Rough figures, taken from calculations and perturbed at random

Compound	Space group	System	Functional	Remark	Result
Hf0.5Zr0.5O2 in hafnia's polar orthorhombic form, with Hf and Zr in alternate (001) planes	-	F_O-N_O complex	approximate HSE06	-	energy released by the reaction F_O(+1) + N_O(-1) → F_O–N_O(0) 0.32 eV
bixbyite In2O3	-	Ga substituting for In paired with substitutional Ga on the In sublattice	approximate HSE06	-	binding energy (positive if they attract) (Ga_In(0) + Ga_In(+1) → Ga_In–Ga_In(+1)) 0.6 eV
Si-I	-	Ge-on-Si substitution paired with the Sb-on-Si substitution at nearest-neighbour distance	approximate HSE06	-	complex binding energy with E_F at the valence band's top 0.15 eV
wurtzite GaN	-	first-neighbour pair formed by the Ca_Ga substitutional defect and P occupying one N site	approximate HSE06	Ca_Ga–P_N can rearrange into a lower defect	binding energy (positive if they attract) (Fermi level at mid-gap) -0.82 eV
monoclinic HfO2	-	C_O-In_Hf pair	approximate HSE06	the host may rearrange around C_O–In_Hf(+5)	position of the +5/+3 level above the VBM 2.86 eV
rhombohedral LaAlO3	-	complex of the La vacancy and a vacant O site	approximate HSE06	-	ε(+2/+1) above the valence band maximum 0.39 eV
monoclinic ZrO2	-	complex of Ta on the Zr site and the O vacancy	approximate HSE06	-	0/-1 thermodynamic level (from VBM) 5 eV
alpha-Al2O3	R-3c	O interstitial with Ga occupying one Al site as its nearest neighbour	approximate HSE06	the host may rearrange around Ga_Al–O_i(+2)	stabilization energy of the pair in Ga_Al(+1) + O_i(+1) → Ga_Al–O_i(+2) -0.01 eV
rutile GeO2	-	V_O-V_O complex	approximate HSE06	v_O–v_O(+4) may not be converged	E(+4/+2) − E_VBM 1.44 eV